Surrogate-model predictions

W(111) [Pm-3n] with a Ru7B3(0001) [P6_3mc] overlayer by estimated r2SCAN+rVV10 => work of separation 6.82 J/m²
Fdd2 PdF4(010) on Fd-3m Ge(100) by estimated r2SCAN+rVV10 => work of separation 3.89 J/m²
KInTe2(100) [I4/mcm] with a Rb2HgO2(110) [I4/mmm] overlayer by estimated r2SCAN+rVV10 => work of separation 0.24 J/m²
PtSe2(0001) [P-3m1] with a TiGe2(010) [Fddd] overlayer by estimated r2SCAN+rVV10 => work of separation 0.6 J/m²
SrBi2Ta2O9(100) [Cmc2_1] with a WN(10-10) [P-6m2] overlayer by estimated r2SCAN+rVV10 (remark: this method failed a lab check: work of separation) => work of separation 0.99 J/m²
HfO2(110) [Fm-3m] with a WO3(001) [P4/nmm] overlayer by estimated r2SCAN+rVV10 => work of separation 0.65 J/m²
Pd13Te3(100) [Fd-3m] with a FeRh(100) [Pm-3m] overlayer by estimated r2SCAN+rVV10 => work of separation 3.85 J/m²
W(110) [Im-3m] with a W2C(010) [Pbcn] overlayer by estimated r2SCAN+rVV10 => work of separation 5.76 J/m²
YRh2(100) [Fd-3m] with an YSi(001) [Cmcm] overlayer by estimated r2SCAN+rVV10 => work of separation 2.97 J/m²
SiO2(10-10) [P3_221] with a ZrGe(010) [Pnma] overlayer by estimated r2SCAN+rVV10 (remark: this method failed a lab check: work of separation) => work of separation 2.72 J/m²
La2O2Te(103) [I4/mmm] with a MoS2(0001) [R3m] overlayer by estimated r2SCAN+rVV10 => work of separation 0.44 J/m²
Cmcm YGe3(010) on F-43m TiNiSn(110) by estimated r2SCAN+rVV10 (remark: this method failed a lab check: work of separation) => work of separation 2.86 J/m²
Na2PtO2(001) [Immm] with an Y3TaO7(100) [C222_1] overlayer by estimated r2SCAN+rVV10 => work of separation 1.6 J/m²
TiO(20-1) [C2/m] with an Au(100) [Fm-3m] overlayer by estimated r2SCAN+rVV10 => work of separation 2.68 J/m²
Im-3m W(100) on I4/mcm CoSn2(101) by estimated r2SCAN+rVV10 => work of separation 3.66 J/m²
ErMg(110) [Pm-3m] with a ThGe(100) [Fm-3m] overlayer by estimated r2SCAN+rVV10 => work of separation 2.03 J/m²